{"compound": "As2SbSe4", "space_group": "No. 12", "method": "ML-r2SCAN+rVV10", "elastic modulus c12 [GPa]": 26}
{"compound": "CaCuSe2O8", "space_group": "No. 2", "method": "ML-DFT-r2SCAN", "elastic modulus c12 [GPa]": 47}
{"compound": "Nb-Mo-Pt compound Nb3Mo2Pt", "space_group": "No. 123", "method": "ML-DFT-r2SCAN", "elastic modulus c12 [GPa]": 169}
{"compound": "Cr2Mn2N3", "space_group": "C2/m", "method": "ML-DFT-r2SCAN", "elastic modulus c12 [GPa]": 74}
{"compound": "MgMnCu2C (magnesium manganese copper carbide)", "space_group": "No. 123", "method": "ML-DFT-r2SCAN", "elastic modulus c12 [GPa]": 48}
{"compound": "Sc-Mn-Co-Ag compound Sc9MnCo2Ag6", "space_group": "No. 12", "method": "ML-DFT-r2SCAN", "elastic modulus c12 [GPa]": 63}
{"compound": "ordered BaS0.5Te2.5", "space_group": "No. 8", "method": "ML-r2SCAN+rVV10", "elastic modulus c12 [GPa]": 21}
{"compound": "PrMgSi2 (praseodymium magnesium silicide)", "space_group": "No. 141", "method": "ML-DFT-r2SCAN", "elastic modulus c12 [GPa]": 43}
{"compound": "GaNb8C3N4", "space_group": "No. 227", "method": "ML-DFT-r2SCAN", "elastic modulus c12 [GPa]": 165}
{"compound": "CaSnTa2O8 (calcium tin tantalum oxide)", "space_group": "No. 12", "method": "ML-DFT-r2SCAN", "elastic modulus c12 [GPa]": 47}
{"compound": "La2Pd2AsVO2", "space_group": "No. 99", "method": "ML-DFT-r2SCAN", "elastic modulus c12 [GPa]": 76}
{"compound": "Mo2GeO6", "space_group": "P42/mnm", "method": "ML-r2SCAN+U", "elastic modulus c12 [GPa]": 224}
{"compound": "Cu4SbSi", "space_group": "No. 26", "method": "ML-DFT-r2SCAN", "elastic modulus c12 [GPa]": 83}
{"compound": "Li-Mg-Ni-Al compound LiMgNiAl", "space_group": "No. 216", "method": "ML-DFT-r2SCAN", "elastic modulus c12 [GPa]": 60}
{"compound": "CaLa2SnRb4", "space_group": "P2/m", "method": "ML-r2SCAN+rVV10", "elastic modulus c12 [GPa]": 4}
{"compound": "Sr3NbV2O9 (strontium niobium vanadium oxide)", "space_group": "No. 3", "method": "ML-r2SCAN+U", "elastic modulus c12 [GPa]": 104}
{"compound": "Zr4CuAl3", "space_group": "P4/mmm", "method": "ML-DFT-r2SCAN", "elastic modulus c12 [GPa]": 81}
{"compound": "Al3Sc2Ca6Sr9P15", "space_group": "No. 2", "method": "ML-DFT-r2SCAN", "elastic modulus c12 [GPa]": 28}
{"compound": "PdAuGe2", "space_group": "P-3m1", "method": "ML-DFT-r2SCAN", "elastic modulus c12 [GPa]": 108}
{"compound": "Ra2GaBiAs (radium gallium bismuth arsenide)", "space_group": "No. 59", "method": "ML-r2SCAN+rVV10", "elastic modulus c12 [GPa]": 19}
{"compound": "TaGe (tantalum germanide)", "space_group": "No. 175", "method": "ML-DFT-r2SCAN", "elastic modulus c12 [GPa]": 111}
{"compound": "Zn2Co3Ni6", "space_group": "P4222", "method": "ML-DFT-r2SCAN", "elastic modulus c12 [GPa]": 124}
{"compound": "AsNi6Al5", "space_group": "No. 71", "method": "ML-DFT-r2SCAN", "elastic modulus c12 [GPa]": 139}
{"compound": "Si2BiTe4", "space_group": "No. 12", "method": "ML-r2SCAN+rVV10", "elastic modulus c12 [GPa]": 19}